Zn₆Co₆Sc (space group #71) was studied in ML-r2SCAN, where its bulk over shear modulus equals 2.4.
Within ML-r2SCAN, AuPd₅Si (space group #123) is found to have a bulk over shear modulus of 3.3.
Mg₂Se (space group #164) was studied in ML-r²SCAN+rVV10, where its bulk over shear modulus equals 2.5.
Within ML-r2SCAN, Pd₄Se (space group #43) is found to have a bulk over shear modulus of 5.5.
Ga₅Mn₂K₂Se₁₂ (space group #12) was studied in ML-r²SCAN+rVV10, where its bulk over shear modulus equals 2.2.
Within ML-r2SCAN, Rh₂TeO₆ (space group #162) is found to have a bulk over shear modulus of 1.9.
Within ML-r2SCAN, La3Mn6AlInGe7 (space group Cmm2) is found to have a bulk over shear modulus of 1.5.
Within ML-r2SCAN, Zn₂Au₄Sc₃ (space group #38) is found to have a bulk over shear modulus of 3.3.
Ga₅DyMg₂ (space group #107) was studied in ML-r2SCAN, where its bulk over shear modulus equals 2.3.
Cu₂AlLa (space group #123) was studied in ML-r2SCAN, where its bulk over shear modulus equals 2.7.
Ca2CoPd2 (space group Immm) was studied in ML-r2SCAN, where its bulk over shear modulus equals 2.5.
Within ML-r2SCAN, Hf2V3Ta (space group R-3m) is found to have a bulk over shear modulus of 4.2.
Ru₂NbCu (space group #123) was studied in ML-r2SCAN, where its bulk over shear modulus equals 2.3.
Within ML-r2SCAN, Au₃AgAl₁₀Nb₄Zr₄ (space group #123) is found to have a bulk over shear modulus of 1.9.
Within ML-r2SCAN, Pt₄MnCa₂As₃ (space group #115) is found to have a bulk over shear modulus of 5.1.
Sr3IrAl3Sn2 (space group P-62m) was studied in ML-r2SCAN, where its bulk over shear modulus equals 1.7.
VAuTi₂ (space group #199) was studied in ML-r2SCAN, where its bulk over shear modulus equals 2.3.
Zn₅Cu₂Ni (space group #13) was studied in ML-r2SCAN, where its bulk over shear modulus equals 3.2.
Within ML-r2SCAN, ZrWB4 (space group Cmmm) is found to have a bulk over shear modulus of 1.3.
Within ML-r2SCAN, Ti5Ge3C (space group P63/mcm) is found to have a bulk over shear modulus of 1.4.
Te₂Ge₄O₁₁ (space group #2) was studied in ML-r²SCAN+U, where its bulk over shear modulus equals 1.3.
Within ML-r²SCAN+rVV10, Ca4Y2GeSe5 (space group R3) is found to have a bulk over shear modulus of 1.5.
Within ML-r2SCAN, Mg₁₀C₉N₁₈Br₂ (space group #164) is found to have a bulk over shear modulus of 2.3.
Within ML-r2SCAN, CoY₃Li₂C₃ (space group #131) is found to have a bulk over shear modulus of 1.6.